ML-r²SCAN with HSE06 band edges gives a boron dopant on a silicon site in KCuHgSiSe4 in I-4 (remark: further charges may be stable) a (−/0) defect level above the top of the valence band of 0.3 eV.

ML-r²SCAN gives the (201) surface plane of BiAlS in P213 a surface formation energy of 0.3 J m-2.

ML-r²SCAN with HSE06's shift gives a-Ta0.61Ti0.2Hf0.19O2.305 (remark: a learned potential made the glass; this method failed a lab check) an estimated Tauc-plot optical bandgap of 4.4 eV.

ML-r²SCAN predicts that the interchange of one B atom and one Ge atom in YBGeO5 in P63 (charge: 0) has an energy cost of swapping two nearby atoms of 1.5 eV.

ML-r²SCAN gives ZnCdGe2Sb2As2 in Cc (remark: without LO-TO splitting) a highest optical phonon frequency at Γ of 254 cm⁻¹.

ML-r²SCAN+rVV10 gives fcc platinum(111) on top of cubic tantalum nitride (100), fit 2 (remark: this method failed a lab check) a work of separation W_sep of 4.0 J m-2.

ML-r²SCAN+rVV10 with HSE06 band edges gives ML WSSe (S side down) contacted by aluminum(110) (remark: this method failed a lab check) a barrier height ΦBn of 0.3 eV.

ML-r²SCAN gives Sr5Ca5In2Sn8 in P-6m2 an ωp of 1.7 eV.

ML-r²SCAN gives a-Ni0.52Zr0.17N0.31 (remark: a learned potential made the glass) a mass density of 7.2 g/cm³.

ML-r²SCAN+rVV10 gives the (310) surface of Ca4BeO5 in I4/m an ionization potential of 4.1 eV.

an ML model of the study of a defect (r²SCAN, against HSE06's band edges, with one trapped carrier's self-interaction removed) predicts that a silicon dopant on a sulfur site in Li4Y3AsS8 in R-3m (remark: further charges may be stable) has a defect formation energy E_f (EF at midgap, most favorable chemical potentials) of 4.2 eV.

ML-r²SCAN predicts that CsCaInS3 in C2221 (temperature: 300) has an isotope-pure κph at T = 300 K, averaged over directions (BTE, r2SCAN) of 1.0 W/mK.